Task: estimate the ML-r²SCAN+rVV10 with HSE06 band edges result for a hexagonal MnBi(10-10)/orthorhombic perovskite BaTiO3(100) Schottky contact (remark: this method failed a lab check).
Answer: n-type Schottky barrier height 0.31 eV

Q: What does ML-r²SCAN+rVV10 with HSE06 band edges give for a 3C-Ag(100)/orthorhombic CaSnO3(010) Schottky contact, coincidence cell 4 (remark: this method failed a lab check)?
A: The n-type Schottky barrier height is 1.28 eV.

Q: What does ML-r²SCAN+rVV10 with HSE06 band edges give for a monoclinic Pd5B2(100)/tetragonal Ba4Sb2O(001) Schottky contact (remark: this method failed a lab check)?
A: The n-type Schottky barrier height is 0.41 eV.

Q: What does ML-r²SCAN+rVV10 with HSE06 band edges give for a tetragonal MoSi2(001)/hexagonal AlN(10-10) Schottky contact, coincidence cell 2 (remark: this method failed a lab check)?
A: The n-type Schottky barrier height is 2.37 eV.

Q: What does ML-r²SCAN+rVV10 with HSE06 band edges give for a rhombohedral NiS(10-11)/trigonal BaSb2O6(11-20) Schottky contact (remark: this method failed a lab check)?
A: The n-type Schottky barrier height is 1.57 eV.

Task: estimate the ML-r²SCAN+rVV10 with HSE06 band edges result for a cubic PtSn2(111)/cubic Na2Se(110) Schottky contact, coincidence cell 2 (remark: this method failed a lab check).
Answer: n-type Schottky barrier height 0.98 eV

Task: estimate the ML-r²SCAN+rVV10 with HSE06 band edges result for a hexagonal YSi2(10-10)/cubic HfO2(110) Schottky contact (remark: this method failed a lab check).
Answer: n-type Schottky barrier height 1.34 eV

Task: estimate the ML-r²SCAN+rVV10 with HSE06 band edges result for a TiSi2(021) [Cmcm]/α-GaF3(0001) Schottky contact, coincidence cell 2 (remark: this method failed a lab check).
Answer: n-type Schottky barrier height 1.64 eV

Q: What does ML-r²SCAN+rVV10 with HSE06 band edges give for a cubic TbHg(110)/cubic CdTe(110) Schottky contact (remark: this method failed a lab check; 4f levels left out)?
A: The n-type Schottky barrier height is 0.02 eV.

Q: What does ML-r²SCAN+rVV10 with HSE06 band edges give for Fm-3m NdSb(100) on F-43m ZnSe(110) (remark: this method failed a lab check; 4f levels left out)?
A: The n-type Schottky barrier height is 0.76 eV.

Task: estimate the ML-r²SCAN+rVV10 with HSE06 band edges result for Cmcm VB(001) on F-43m ScAuSn(110) (remark: this method failed a lab check).
Answer: n-type Schottky barrier height 0.31 eV

Task: estimate the ML-r²SCAN+rVV10 with HSE06 band edges result for a NaCl-type TbAs(100)/SiO2(001) [P41212] Schottky contact (remark: this method failed a lab check; 4f levels left out).
Answer: n-type Schottky barrier height 3.26 eV

Q: What does ML-r²SCAN+rVV10 with HSE06 band edges give for a cubic LaNi2(100)/cubic antiperovskite K3OI(100) Schottky contact (remark: this method failed a lab check)?
A: The n-type Schottky barrier height is -0.20 eV.

Q: What does ML-r²SCAN+rVV10 with HSE06 band edges give for a tetragonal MoO2(101)/cubic LaP(100) Schottky contact (remark: this method failed a lab check)?
A: The n-type Schottky barrier height is -0.38 eV.

Task: estimate the ML-r²SCAN+rVV10 with HSE06 band edges result for a cubic HoTl(110)/orthorhombic GeSe(100) Schottky contact (remark: this method failed a lab check; 4f levels left out).
Answer: n-type Schottky barrier height 0.39 eV

Task: estimate the ML-r²SCAN+rVV10 with HSE06 band edges result for a tetragonal WSi2(101)/rhombohedral TlSbTe2(10-14) Schottky contact, coincidence cell 3 (remark: this method failed a lab check).
Answer: n-type Schottky barrier height -0.08 eV

Task: estimate the ML-r²SCAN+rVV10 with HSE06 band edges result for an orthorhombic Ru5Si3(110)/tetragonal KN3(100) Schottky contact, coincidence cell 2 (remark: this method failed a lab check).
Answer: n-type Schottky barrier height 2.59 eV

Q: What does ML-r²SCAN+rVV10 with HSE06 band edges give for a rutile-type IrO2(100)/hexagonal AlN(11-20) Schottky contact (remark: this method failed a lab check)?
A: The n-type Schottky barrier height is 3.62 eV.

Q: What does ML-r²SCAN+rVV10 with HSE06 band edges give for Fm-3m TiN(100) on I4/mcm BaTe2(100) (remark: this method failed a lab check)?
A: The n-type Schottky barrier height is 0.59 eV.

Q: What does ML-r²SCAN+rVV10 with HSE06 band edges give for a hexagonal NbB2(10-11)/tetragonal AlGaAs2(100) [zincblende (110)] Schottky contact (remark: this method failed a lab check)?
A: The n-type Schottky barrier height is 0.73 eV.

Task: estimate the ML-r²SCAN+rVV10 with HSE06 band edges result for a rhombohedral Sb(0001)/rhombohedral Bi2Se3(0001) Schottky contact (remark: this method failed a lab check).
Answer: n-type Schottky barrier height -0.92 eV

Q: What does ML-r²SCAN+rVV10 with HSE06 band edges give for a B32 LiGa(110)/rhombohedral B(10-11) Schottky contact (remark: this method failed a lab check)?
A: The n-type Schottky barrier height is 1.48 eV.

Q: What does ML-r²SCAN+rVV10 with HSE06 band edges give for a hexagonal Zr3Al3C5(0001)/cubic GaP(110) Schottky contact, coincidence cell 2 (remark: this method failed a lab check)?
A: The n-type Schottky barrier height is 1.39 eV.

Task: estimate the ML-r²SCAN+rVV10 with HSE06 band edges result for P6/mmm TaB2(0001) on P-4m2 InGaSb2(100) [zincblende (110)] (remark: this method failed a lab check).
Answer: n-type Schottky barrier height -0.19 eV

Q: What does ML-r²SCAN+rVV10 with HSE06 band edges give for P63/mmc Ti(0001) on R-3c Cr2O3(0001) (remark: this method failed a lab check)?
A: The n-type Schottky barrier height is 1.17 eV.

Task: estimate the ML-r²SCAN+rVV10 with HSE06 band edges result for a cubic BaMoO3(110)/orthorhombic Sb2Se3(100) Schottky contact (remark: this method failed a lab check).
Answer: n-type Schottky barrier height 0.07 eV

Task: estimate the ML-r²SCAN+rVV10 with HSE06 band edges result for a D8m W5Si3(110)/tetragonal WO3(001) Schottky contact (remark: this method failed a lab check).
Answer: n-type Schottky barrier height -0.84 eV

Q: What does ML-r²SCAN+rVV10 with HSE06 band edges give for a tetragonal Zr9S2(001)/orthorhombic BaCO3(100) Schottky contact (remark: this method failed a lab check)?
A: The n-type Schottky barrier height is 1.69 eV.

Q: What does ML-r²SCAN+rVV10 with HSE06 band edges give for a cubic VH2(111)/hexagonal BN(0001) Schottky contact (remark: this method failed a lab check)?
A: The n-type Schottky barrier height is 2.95 eV.

Q: What does ML-r²SCAN+rVV10 with HSE06 band edges give for a hexagonal TaB2(10-11)/cubic BAs(110) Schottky contact (remark: this method failed a lab check)?
A: The n-type Schottky barrier height is 1.30 eV.

Task: estimate the ML-r²SCAN+rVV10 with HSE06 band edges result for an orthorhombic ZrGe2(010)/hexagonal BN(0001) Schottky contact, coincidence cell 2 (remark: this method failed a lab check).
Answer: n-type Schottky barrier height 1.62 eV

Task: estimate the ML-r²SCAN+rVV10 with HSE06 band edges result for P63/mmc Cd(0001) on Pnma PbCl2(100) (remark: this method failed a lab check).
Answer: n-type Schottky barrier height 0.78 eV